Learned estimates of DFT results for known or invented materials (not simulated directly).

ML-DFT (r2SCAN) run on Y₄ScGaAl₂O₁₂ (R3̄) finished: ε(0) = 21.8
ML-PBEsol+U run on Cd4Al6O13 (I-43m) finished: ε(0) = 7.1
ML-r2SCAN+U, with HSE06's ε∞ run on Rb₂HgCrO₄ (P2₁/m) finished: ε(0) = 8.5
ML-r2SCANh run on Rb₃Ca₂ReO₉ (Fmm2) finished: ε(0) = 11.1
ML-r2SCAN and r2SCAN+rVV10 run on In4SeS3 (Pmn21) finished: ε(0) = 11.0
ML-r2SCAN and HSE06 run on CaCuMo₂O₆ (Cmce) finished: ε(0) = 21.6
ML-DFT (r2SCAN) run on LiBa₄B₃N₆ (Im3̄m) finished: ε(0) = 17.8
ML-DFT (r2SCAN) run on LiYb₂Br₅ (C2/c) finished: ε(0) = 10.7
ML-DFT (r2SCAN) run on Cd2LaTaO6 (C2/m) finished: ε(0) = 34.6
ML-HSE06+D3 run on CuAlSi₂P₄ (I4̄2m) finished: ε(0) = 10.6
ML-DFT (r2SCAN) run on RbSn(SeO₄)F (P1̄) finished: ε(0) = 8.7
ML-DFT (r2SCAN) run on Mg3CrN4 (Pmn21) finished: ε(0) = 10.8
ML-DFT (r2SCAN) run on Bi2CrO6 (I-42m) finished: ε(0) = 52.7
ML-DFT (r2SCAN) run on Ba2Pd(VO4)2 (C2/m) finished: ε(0) = 9.6
ML-r2SCAN and r2SCAN+rVV10 run on Dy₃CoP₁₂H₂₄O₂₄ (C2) finished: ε(0) = 5.34
ML-DFT (r2SCAN) run on BaRaGe₂O₆ (R3̄m) finished: ε(0) = 17.9